# Approximate values from a learned model (not first-principles results)

ML-r2SCAN+rVV10 predicts that ThTeS$_4$ (2L) (remark: this method failed a lab check) has an energy per unit area required to separate the layers of 0.273 J/m^2.
ML-r2SCAN+rVV10 predicts that CsHg$_5$Cl$_{11}$ (2L) (remark: this method failed a lab check) has an energy per unit area required to separate the layers of 0.375 J/m^2.
ML-r2SCAN+rVV10 predicts that bilayer TaTi2Te2 (remark: this method failed a lab check) has an energy per unit area required to separate the layers of 0.397 J/m^2.
ML-r2SCAN+rVV10 gives InGeTe$_3$ (2L) (remark: this method failed a lab check) an energy per unit area required to separate the layers of 0.264 J/m^2.
ML-r2SCAN+rVV10 gives ZrSeS (2L) (remark: this method failed a lab check) an energy per unit area required to separate the layers of 0.278 J/m^2.
ML-r2SCAN+rVV10 predicts that LiBrO$_2$ (2L) (remark: this method failed a lab check) has an energy per unit area required to separate the layers of 0.321 J/m^2.
ML-r2SCAN+rVV10 gives two-layer La$_2$GeI$_2$ (bulk space group 166) (remark: this method failed a lab check) an energy per unit area required to separate the layers of 0.197 J/m^2.
ML-r2SCAN+rVV10 gives LiClO$_2$ (2L) (remark: this method failed a lab check) an energy per unit area required to separate the layers of 0.285 J/m^2.
ML-r2SCAN+rVV10 gives V$_2$Se (2L) (remark: this method failed a lab check) an energy per unit area required to separate the layers of 0.489 J/m^2.
ML-r2SCAN+rVV10 gives CaHBr (2L) (remark: this method failed a lab check) an energy per unit area required to separate the layers of 0.278 J/m^2.
ML-r2SCAN+rVV10 gives ThNBr (2L) (remark: this method failed a lab check) an energy per unit area required to separate the layers of 0.368 J/m^2.
ML-r2SCAN+rVV10 predicts that NiGa$_2$S$_4$ (2L) (remark: this method failed a lab check) has an energy per unit area required to separate the layers of 0.271 J/m^2.
ML-r2SCAN+rVV10 predicts that Al$_2$Ge$_2$O$_5$(OH)$_4$ (2L) (remark: this method failed a lab check) has an energy per unit area required to separate the layers of 0.402 J/m^2.
ML-r2SCAN+rVV10 predicts that bilayer TiCl2 (remark: this method failed a lab check) has an energy per unit area required to separate the layers of 0.198 J/m^2.
ML-r2SCAN+rVV10 gives two-layer HfNI (bulk space group 59) (remark: this method failed a lab check) an energy per unit area required to separate the layers of 0.277 J/m^2.
ML-r2SCAN+rVV10 gives MgBi$_2$Ge$_2$S$_2$ (2L) (remark: this method failed a lab check) an energy per unit area required to separate the layers of 0.326 J/m^2.